- barium trimolybdate (P2_1/c): ML-r²SCAN (remark: without LO-TO splitting) highest zone-center phonon frequency 985 cm-1
- Ag4Zn2AlTe4AsS3 (P-42m): ML-r²SCAN (remark: without LO-TO splitting) highest zone-center phonon frequency 368 cm-1
- ScAl7N8 (Pm): ML-r²SCAN (remark: without LO-TO splitting) highest zone-center phonon frequency 788 cm-1
- CaSnCdAsP (P1): ML-r²SCAN (remark: without LO-TO splitting) highest zone-center phonon frequency 293 cm-1
- Zr2TiO6 (P212121): ML-r²SCAN (remark: without LO-TO splitting) highest zone-center phonon frequency 794 cm-1
- Tm3GaO6 (thulium gallium oxide) (R-3): ML-r²SCAN (remark: without LO-TO splitting) highest zone-center phonon frequency 646 cm-1
- ordered RbI0.25Br0.5Cl0.25 (Imma): ML-r²SCAN (remark: without LO-TO splitting) highest zone-center phonon frequency 146 cm-1
- Sn2Mn2O5 (tin manganese oxide) (Pbam): ML-r²SCAN (remark: without LO-TO splitting) highest zone-center phonon frequency 628 cm-1
- Ra2CaP2 (Cmc21): ML-r²SCAN+rVV10 (remark: without LO-TO splitting) highest zone-center phonon frequency 267 cm-1
- LaV3O6 (Fm-3m): ML-r²SCAN+U (remark: without LO-TO splitting) highest zone-center phonon frequency 657 cm-1
- BaLa2ZnO5 (I4/mcm): ML-HSE (remark: without LO-TO splitting) highest zone-center phonon frequency 635 cm-1
- ordered GeTe0.5Se0.5 (Pm): ML-r²SCAN+rVV10 (remark: without LO-TO splitting) highest zone-center phonon frequency 179 cm-1
- ZrMn3Rb4O2F10 (P4/mmm): ML-PBEsol+U (remark: without LO-TO splitting) highest zone-center phonon frequency 620 cm-1
- Ga2O5As (Pmma): ML-r²SCAN (remark: without LO-TO splitting) highest zone-center phonon frequency 926 cm-1
- GaMgSbTe (P2_1): ML-HSE (remark: without LO-TO splitting) highest zone-center phonon frequency 277 cm-1
- Th4Mg3PdS8 (P3m1): ML-r²SCAN+rVV10 (remark: without LO-TO splitting) highest zone-center phonon frequency 355 cm-1
- CsBiOF2 (Cmcm): ML-r²SCAN (remark: without LO-TO splitting) highest zone-center phonon frequency 549 cm-1
- GaLiSiO4 (P-1): ML-r²SCAN (remark: without LO-TO splitting) highest zone-center phonon frequency 1051 cm-1
- beryllium phosphorus nitride (I-42d): ML-r²SCAN (remark: without LO-TO splitting) highest zone-center phonon frequency 1137 cm-1
- In2ZnTe2Se2 (P1): ML-r²SCAN+rVV10 (remark: without LO-TO splitting) highest zone-center phonon frequency 210 cm-1
- OAs2 (Pbam): ML-r²SCAN+rVV10 (remark: without LO-TO splitting) highest zone-center phonon frequency 663 cm-1
- V2O (P42/mnm): ML-r²SCAN (remark: without LO-TO splitting) highest zone-center phonon frequency 565 cm-1
- BaAgGaF6 (barium silver gallium fluoride) (P312): ML-r²SCAN (remark: without LO-TO splitting) highest zone-center phonon frequency 497 cm-1
- KAl3Te5 (potassium aluminum telluride) (C2/c): ML-r²SCAN+rVV10 (remark: without LO-TO splitting) highest zone-center phonon frequency 386 cm-1
- CuSn2As3AuBr5 (P1): ML-r²SCAN+rVV10 (remark: without LO-TO splitting) highest zone-center phonon frequency 283 cm-1
- LuTb15O24 (lutetium terbium oxide) (C2): ML-r²SCAN (remark: without LO-TO splitting) highest zone-center phonon frequency 590 cm-1
- Cd2(PO4)Cl (Pbcm): ML-r²SCAN (remark: without LO-TO splitting) highest zone-center phonon frequency 1115 cm-1
- Cu3ZnO4 (P-43m): ML-r²SCAN (remark: without LO-TO splitting) highest zone-center phonon frequency 568 cm-1
- Th3Na2OF12 (R-3m): ML-r²SCAN (remark: without LO-TO splitting) highest zone-center phonon frequency 553 cm-1
- Ca4Nb6O19 (calcium niobium oxide) (I23): ML-PBE0 (remark: without LO-TO splitting) highest zone-center phonon frequency 866 cm-1
- Na2MgMnO4 (R3): ML-r²SCAN+U (remark: without LO-TO splitting) highest zone-center phonon frequency 646 cm-1
- Ca3BTa3O12 (Ibca): ML-PBE0 (remark: without LO-TO splitting) highest zone-center phonon frequency 1114 cm-1